Estimates for ideal, clean interfaces

compound	functional	remark	work of separation [J/m²]
Pa(110) grown on NbSb$_{2}$(10$\bar{1}$)	estimated r2SCAN+rVV10	-	2.5
I-4 Ni3P(110) on C2/m SrBi2O4(100)	estimated r2SCAN+rVV10	this method failed a lab check: work of separation	0.6
R-3m KPrTe2(10-14) on I-42d ZnGeAs2(110)	estimated r2SCAN+rVV10	-	0.5
Ru(0001) grown on InGaAs$_{2}$(100) [zincblende (110)]	estimated r2SCAN+rVV10	this method failed a lab check: work of separation	2.7